Estimated by a model fitted to DFT

AlN [No. 186], iodine diffusing interstitially, wurtzite, q=+1 by ML-estimated DFT-r2SCAN -> migration barrier 1.6 eV
diamond cubic Si [Fd-3m], Pt on Si's site next to interstitial Cl by estimated DFT-HSE06 -> complex binding energy (Fermi energy at the conduction band edge, positive = bound) 1.37 eV